Estimates, from a fitted model

# ML-estimated average atomic volume [Å³]; ML-estimated Young's modulus [gigapascals]; ML-estimated bulk modulus K [gigapascals]
C6H4IF2O, 12.99, 10.6, 8.9
Sr6OBi2Se4F, 27.9, 59, 43.2
As3LuO9, 13.59, 98, 73
ScRb0.1Ag0.9Ba0.03O2, 13.75, 117, 128
P2WO6, 13.53, 74, 47.2
Pr12TlPt7 (I4/mcm), 26.4, 60, 72
Dy7Ge6O21F3, 12.69, 163, 153
Si2O(AsO4)2, 12.55, 125, 66
La0.96Ce0.04Sb2, 30.0, 78, 55
SrMnSnS4, 24.9, 49.1, 40.2
KBe2F5, 13.05, 43.5, 24.8
RbZnPH2O5, 12.59, 49.5, 36.3
monoclinic Rb3Zn2SbO6 (C2/m, no. 12), 15.87, 80, 69
CeGe8Pd3, 18.27, 98, 105
Ca3V6N8O6, 12.45, 115, 79
RbH4C4N2ClO3, 12.85, 17.2, 11.6
Mn4Si4GeAl2H2O18, 10.87, 145, 126
Na3MgC2S6Br, 22.5, 26.2, 21.3
KEuO2, 16.80, 106, 81
FeCrBrO4, 16.25, 51, 34.5
MnV2O2F8, 13.48, 40.9, 25.9
Rb2CaV2O7, 17.23, 50, 37.5
NaInIr2O6, 11.34, 168, 171
SrAs2Ca3(HO5)2, 12.82, 96, 75